Estimates for ideal, clean interfaces

palladium (100)/strontium nitride iodide (10-14) junction; ML-predicted r²SCAN+rVV10 (remark: this method failed a lab check: work of separation); work of interfacial separation: 1.47 J/m^2
P63/mmc Be(0001) on P31c Ge3N4(10-10); ML-predicted r²SCAN+rVV10 (remark: this method failed a lab check: work of separation); work of interfacial separation: 2.49 J/m^2
C2/c ZrMo2O8(20-1) on P63/mmc BN(0001); ML-predicted r²SCAN+rVV10; work of interfacial separation: 0.26 J/m^2
Pbam Ru5Si3(100) on Im-3m Mo(100); ML-predicted r²SCAN+rVV10; work of interfacial separation: 5.48 J/m^2
Im-3m W(110) on Pm-3m SrMnO3(110); ML-predicted r²SCAN+rVV10 (remark: this method failed a lab check: work of separation); work of interfacial separation: 3.02 J/m^2
molybdenum monoboride (001)/Zr3GeO8 (001) junction; ML-predicted r²SCAN+rVV10 (remark: this method failed a lab check: work of separation); work of interfacial separation: 1.54 J/m^2
I-4 Cu2ZnSnSe4(100) on I41/a BaWO4(001); ML-predicted r²SCAN+rVV10; work of interfacial separation: 0.33 J/m^2
magnesium antimonate (101)/lithium zinc nitride (110) junction; ML-predicted r²SCAN+rVV10; work of interfacial separation: 1.74 J/m^2
lanthanum yttrium oxide (100)/silver sulfate (011) junction; ML-predicted r²SCAN+rVV10; work of interfacial separation: 1.37 J/m^2
PdGa (100)/Nb4N5 (001) junction; ML-predicted r²SCAN+rVV10; work of interfacial separation: 1.69 J/m^2
chromium dioxide (100)/VNi3 (101) junction; ML-predicted r²SCAN+rVV10; work of interfacial separation: 3.35 J/m^2
Pnma GeS(100) on P42/mnm TiO2(100); ML-predicted r²SCAN+rVV10; work of interfacial separation: 0.32 J/m^2
lithiophosphate-structured lithium phosphate (010)/gallium (010) interface; ML-predicted r²SCAN+rVV10 (remark: this method failed a lab check: a work of adhesion's change between two substrates); work of separation (WoS): 0.37 J/m^2
SrTl (110)/zinc tin phosphide (101) junction; ML-predicted r²SCAN+rVV10 (remark: this method failed a lab check: work of separation); work of interfacial separation: 1.36 J/m^2
yttrium sesquicarbide (110)/tungsten carbide (10-10) junction; ML-predicted r²SCAN+rVV10; work of interfacial separation: 3.19 J/m^2
platinum monogermanide (001)/tungsten ditelluride (001) junction; ML-predicted r²SCAN+rVV10; work of interfacial separation: 0.51 J/m^2
triiron aluminide (110)/BaMoO3 (110) junction; ML-predicted r²SCAN+rVV10; work of interfacial separation: 2.46 J/m^2
P63/mmc Hf3Al3C5(0001) on R-3m SrCN2(01-12); ML-predicted r²SCAN+rVV10 (remark: this method failed a lab check: work of separation); work of interfacial separation: 1.33 J/m^2
divanadium carbide (010)/hafnium silicate (101) junction; ML-predicted r²SCAN+rVV10 (remark: this method failed a lab check: work of separation); work of interfacial separation: 2.18 J/m^2
titanium nitride (100)/dihafnium sulfide (10-12) junction; ML-predicted r²SCAN+rVV10; work of interfacial separation: 2.12 J/m^2
AgScO2 (0001)/sodium antimonide (0001) junction; ML-predicted r²SCAN+rVV10; work of interfacial separation: 2.28 J/m^2
barium orthovanadate (0001)/tin dioxide (101) junction; ML-predicted r²SCAN+rVV10; work of interfacial separation: 0.61 J/m^2
MnIr (110)/calcium selenide (100) junction; ML-predicted r²SCAN+rVV10 (remark: this method failed a lab check: work of separation); work of interfacial separation: 1.35 J/m^2
titanium (0001)/copper cadmium germanium selenide (103) junction; ML-predicted r²SCAN+rVV10 (remark: this method failed a lab check: work of separation); work of interfacial separation: 3.13 J/m^2
orthorhombic perovskite-structured lanthanum indate (010)/nickel monoaluminide (110) interface; ML-predicted r²SCAN+rVV10 (remark: this method failed a lab check: a work of adhesion's change between two substrates); work of separation (WoS): 2.4 J/m^2
LaRu2 (110)/bismuth iridate (110) junction; ML-predicted r²SCAN+rVV10; work of interfacial separation: 3.7 J/m^2
Hf3AlN (010)/copper tantalum selenide (110) junction; ML-predicted r²SCAN+rVV10 (remark: this method failed a lab check: work of separation); work of interfacial separation: 2.59 J/m^2
PrCd (111)/strontium fluoride (111) junction; ML-predicted r²SCAN+rVV10 (remark: this method failed a lab check: work of separation); work of interfacial separation: 0.52 J/m^2
scandium trialuminide (110)/CsS (011) junction; ML-predicted r²SCAN+rVV10 (remark: this method failed a lab check: work of separation); work of interfacial separation: 0.93 J/m^2
MnGa (001)/iron platinum (101) junction; ML-predicted r²SCAN+rVV10; work of interfacial separation: 4.35 J/m^2
Pm-3m TiIr3(110) on Fm-3m ThP(100); ML-predicted r²SCAN+rVV10; work of interfacial separation: 3.53 J/m^2
trimolybdenum silicide (110)/iridium triantimonide (110) junction; ML-predicted r²SCAN+rVV10 (remark: this method failed a lab check: work of separation); work of interfacial separation: 3.34 J/m^2